# A fitted model's guesses for real and hypothetical materials (not first-principles results)

| Compound | Space group | Functional | Shear modulus [GPa] |
|---|---|---|---|
| KCr4S8 | #166 | ML-GGA-PBEsol | 16 |
| BaCu2 | #164 | ML-r²SCAN | 14 |
| (C6H6S2)(C10H2N4) | P-1 | ML-r2SCAN+rVV10 | 6 |
| BaFe2Nb2(AsO4)6 | #146 | ML-r2SCAN+U | 36 |
| Hf3As2 | Pnma | ML-r²SCAN | 73 |
| Mg2RhAgSb2 | #111 | ML-r2SCAN+rVV10 | 31 |
| (NH4)2TlAlF6 | #225 | ML-r2SCAN+U | 16 |
| Mg6In2N | #225 | ML-DFT-LDA | 26 |
| Y2AuAl2 | #127 | ML-r²SCAN | 48 |
| Sc6Co7Si11 | #8 | ML-r²SCAN | 93 |
| KMnCuC3O7 | #6 | ML-r2SCAN+U | 18 |
| La2GeP | #63 | ML-r²SCAN | 38 |
| Zr4Ta2NbGa3O20 | P4mm | ML-r²SCAN | 93 |
| CaZrSnHgAs4 | #71 | ML-r²SCAN | 31 |
| Y2Pt9Ge3 | #143 | ML-GGA-PBEsol | 46 |
| HgNbSe3 | #63 | ML-r2SCAN+rVV10 | 24 |